| formula | space group | functional | mean electron mass [electron masses] |
|---|---|---|---|
| CoFe(NbO4)2 | P1 | ML-r2SCAN+U | 12.2 |
| GaCu4Ag2OF11 | Pmmm | ML-r2SCAN meta-GGA | 7.5 |
| TlKHBr3 | Cmcm | ML-r2SCAN+rVV10 | 0.60 |
| BaGa2O4 (barium gallate) | P63 | ML-r2SCAN meta-GGA | 0.39 |
| SrHfSi4GeO13 | P3m1 | ML-r2SCAN meta-GGA | 0.54 |
| LaAlS2 | P21/m | ML-r2SCAN+rVV10 | 0.50 |
| Na2Zn2O3 | P41212 | ML-r2SCAN meta-GGA | 0.32 |
| NaTi2I6 | C2 | ML-r2SCAN+U+rVV10 | 6.0 |
| Rb3YF7 | Cm | ML-r2SCAN meta-GGA | 14.3 |
| Rb3Sb (rubidium antimonide) | Fm-3m | ML-r2SCAN+rVV10 | 0.168 |
| La3InCrS7 | P1 | ML-r2SCAN meta-GGA | 6.7 |
| Mn2InGa6S12 | Cm | ML-r2SCAN+rVV10 | 0.58 |
| MnFe3Mo8O24 | P1 | ML-r2SCAN+U | 11.4 |
| PdOF2 | C2/m | ML-r2SCAN+U+rVV10 | 2.74 |
| La2MnZnP2O2 | P-4m2 | ML-r2SCAN meta-GGA | 1.03 |
| Ba2PdTiO6 | C2/m | ML-r2SCAN meta-GGA | 1.08 |
| Sr2LaV3O11 | P21/c | ML-r2SCAN meta-GGA | 10.8 |
| Rb3Y2Cl9 | P63/mmc | ML-r2SCAN+rVV10 | 2.53 |
| BAsO4 (boron arsenate) | C2221 | ML-r2SCAN+rVV10 | 0.65 |
| CdZn3S4 | I-42m | ML-r2SCAN+rVV10 | 0.192 |
| C8H8BrCoO2 | C2 | ML-r2SCAN+rVV10 | 12.4 |
| Tl5SbSe4 | C2/m | ML-r2SCAN+rVV10 | 0.224 |
| SrIn2GeO6 | Cmmm | ML-r2SCAN meta-GGA | 0.267 |
| CrCuCl2F2 | P63mc | ML-r2SCAN+rVV10 | 3.8 |
| DyMn2O5 | Pbam | ML-r2SCAN+rVV10 | 4.5 |
| Ba3Se2S | C2/c | ML-r2SCAN+rVV10 | 0.44 |
| Cs2AgK3F6 | C2/m | ML-r2SCAN meta-GGA | 0.58 |
| NaLi2NbSi4O12 | P21 | ML-r2SCAN, without spin-orbit coupling, over all directions | 11.7 |
| C7H11RbO9S | P-1 | ML-r2SCAN+rVV10 | 8.6 |
| C7H12O6 | P21 | ML-r2SCAN+rVV10 | 6.8 |
| GdAlH6 | P2/m | ML-r2SCAN meta-GGA | 0.64 |
| NaPuSeS | R3m | ML-r2SCAN meta-GGA | 10.2 |